At the ML-r²SCAN level, Hf₃BaCsSi₃N₉ [Pm] shows a formation energy of -1.48 eV per atom.